amorphous Al₀.₆₄Ta₀.₂₈Si₀.₀₈Ox was studied in an ML model of a learned potential, where its density equals 4.5 g/cc.
amorphous silicon magnesium oxynitride (Si₀.₆₈Mg₀.₃₂O₁.₁N₀.₃₈₇) was studied in an ML model of a learned potential, where its density equals 2.7 g/cc.
amorphous Si7P6Se39Te48 was studied in an ML model of a learned potential, where its density equals 4.8 g/cc.
amorphous aluminum silicon titanium oxynitride (Al₀.₆₈Si₀.₂₅Ti₀.₀₇O₀.₈₈₃N₀.₅₁₈) was studied in an ML model of a learned potential, where its density equals 3.0 g/cc.
Within an ML model of a learned potential, amorphous S94Sr6 oxide is found to have a density of 3.0 g/cc.
amorphous Te₀.₃₄Ga₀.₂₇Se₀.₂₂Sb₀.₁₇ was studied in an ML model of a learned potential, where its density equals 5.2 g/cc.
amorphous S₀.₇₆Ge₀.₁₆Sb₀.₀₈ was studied in an ML model of a learned potential, where its density equals 2.6 g/cc.
amorphous antimony-sulfur (30 at.% Sb and 70 at.% S) was studied in an ML model of a learned potential, where its density equals 3.7 g/cc.
Within an ML model of a learned potential, amorphous Y54As36Mo10 oxide is found to have a density of 4.7 g/cc.
Within an ML model of a learned potential, amorphous Mg₀.₄₆Si₀.₃₉Al₀.₁₅Ox is found to have a density of 2.7 g/cc.
Within an ML model of a learned potential, amorphous silicon scandium oxynitride (Si₀.₇₇Sc₀.₂₃O₀.₉₄₂N₀.₆₂₈) is found to have a density of 2.9 g/cc.
Within an ML model of a learned potential, amorphous Mg₀.₃₈Si₀.₂₉Sr₀.₂₆Ta₀.₀₇Ox is found to have a density of 3.8 g/cc.
Within an ML model of a learned potential, amorphous silicon tantalum oxynitride (Si₀.₈₂Ta₀.₁₈O₁.₅₇₂N₀.₃₄₅) is found to have a density of 3.3 g/cc.
Within an ML model of a learned potential, amorphous S86Sc14 oxynitride with 19% N is found to have a density of 3.1 g/cc.
amorphous Si₀.₄₆Al₀.₃Sr₀.₂₄Ox was studied in an ML model of a learned potential, where its density equals 3.0 g/cc.
Within an ML model of a learned potential, amorphous silicon strontium scandium titanium oxynitride (Si₀.₄Sr₀.₃Sc₀.₂₅Ti₀.₀₅O₀.₉₅₉N₀.₄₁₁) is found to have a density of 3.6 g/cc.
Within an ML model of a learned potential, amorphous Ga43Y39Mg18 oxide is found to have a density of 4.5 g/cc.
Within an ML model of a learned potential, amorphous Se₀.₄₉Sb₀.₂₆Ge₀.₂₅ is found to have a density of 5.0 g/cc.
amorphous Si₀.₇₈Al₀.₁₈La₀.₀₄Ox was studied in an ML model of a learned potential, where its density equals 2.4 g/cc.
amorphous Si₀.₆₅Y₀.₂₁La₀.₁₄Ox was studied in an ML model of a learned potential, where its density equals 3.5 g/cc.
Within an ML model of a learned potential, amorphous Si55Y41Al4 oxynitride with 30% N is found to have a density of 3.9 g/cc.
amorphous Se₀.₄₁As₀.₃₂Te₀.₁₉Sb₀.₀₈ was studied in an ML model of a learned potential, where its density equals 4.8 g/cc.
Within an ML model of a learned potential, amorphous As94Sr6 oxynitride with 33% N is found to have a density of 4.1 g/cc.
Within an ML model of a learned potential, amorphous strontium aluminum tantalum oxynitride (Sr₀.₆₇Al₀.₂₉Ta₀.₀₄O₀.₆₈N₀.₃₅) is found to have a density of 4.2 g/cc.
amorphous Ga₀.₆₇Si₀.₂₃Te₀.₁ was studied in an ML model of a learned potential, where its density equals 4.6 g/cc.
amorphous Si85Sc8Al7 oxynitride with 9% N was studied in an ML model of a learned potential, where its density equals 2.4 g/cc.
amorphous Al43Ta33Sc24 oxide was studied in an ML model of a learned potential, where its density equals 5.2 g/cc.
Within an ML model of a learned potential, amorphous Ge21Ga33Si33S13 is found to have a density of 4.1 g/cc.
amorphous S₀.₆₂As₀.₂₄Se₀.₁Te₀.₀₄ was studied in an ML model of a learned potential, where its density equals 3.0 g/cc.
amorphous Te₀.₈Ge₀.₁₁Ga₀.₀₉ was studied in an ML model of a learned potential, where its density equals 5.4 g/cc.
Within an ML model of a learned potential, amorphous Y-Si-Ta-O-N (cation ratio Y:Si:Ta = 65:26:9, N/(N+O) = 0.3) is found to have a density of 5.0 g/cc.
Within an ML model of a learned potential, amorphous Si₀.₈₅Sc₀.₁₁Y₀.₀₄Ox is found to have a density of 2.4 g/cc.